Calculated results with some random noise added

α-quartz SiO2, B on Si's site next to interstitial Cu; approximate HSE06 (remark: the host may rearrange around B_Si–Cu_i(-2)); (0/-2) level measured from the valence band maximum: 6.59 eV
HfZrO4 [Pc], nearest-neighbor pair of a H atom at an interstitial site and a H interstitial, an ordered alloy; approximate HSE06; transition level above valence band (0/-2): 3.58 eV
silicon, P in place of one Si atom next to the Si vacancy; approximate HSE06; E(0/-1) − E_VBM: 1.34 eV
Cu2O [Pn-3m], V_Cu-V_O pair; approximate HSE06; 0/-1 ionization level above the VBM: 0.74 eV
zinc-blende InP, nearest-neighbour configuration of P on the In sublattice and Be occupying one In site; approximate HSE06; (0/-1) level measured from the valence band maximum: 1.42 eV
HfO2 [Pca21], Sc at a site normally held by Hf paired with the F-on-O substitution at nearest-neighbour distance; approximate HSE06; thermodynamic 0/-2 level above the valence band: 5.64 eV
wurtzite GaN, empty Ga lattice site next to Mg occupying one Ga site; approximate HSE06 (remark: Mg_Ga–v_Ga can rearrange into a lower defect); transition level for -2/-3 relative to the VBM: 2.03 eV
monoclinic ZrO2, Si on Zr's site next to Y on Zr's site; approximate HSE06 (remark: the host may rearrange around Si_Zr–Y_Zr(+1)); +1/0 ionization level above the VBM: 0.18 eV
wurtzite ZnO, Ag on Zn's site next to Ga on Zn's site; approximate HSE06; ε(+1/0) − E_V: 0.59 eV
θ-Al2O3, extra H atom between lattice sites in the first coordination shell of a vacant Al site; approximate HSE06; -1/-2 charge-state transition energy above the VBM: 2.3 eV
bixbyite In2O3, first-neighbour pair formed by Si substituting for In and Zn on the In sublattice; approximate HSE06; +1/0 level, VBM-referenced: 0.34 eV
β-Ga2O3, Hf at a site normally held by Ga immediately neighbouring the N-on-O substitution; approximate HSE06; E(+3/+2) − E_VBM: 0.34 eV
hafnon, HfSiO4, substitutional Si on the Hf sublattice paired with Si at a Hf site; approximate HSE06; transition level above valence band (+2/+1): 1.16 eV
2H-MoS2, 1NN complex of the F_S substitutional defect with a single Se atom replacing S; approximate HSE06 (remark: F_S–Se_S(0) has its parts in two layers; F_S–Se_S(-1) has its parts in two layers); 0/-1 ionization level above the VBM: 1.06 eV
zinc-blende GaAs, substitutional S on the As site in the first coordination shell of Ga occupying one As site; approximate HSE06; position of the 0/-1 level above the VBM: 0.46 eV
4H-SiC, P occupying one C site as a nearest neighbour of F occupying one C site; approximate HSE06 (remark: F_C–P_C(+4) may not be converged); ε(+4/+2) above the valence band maximum: 0.07 eV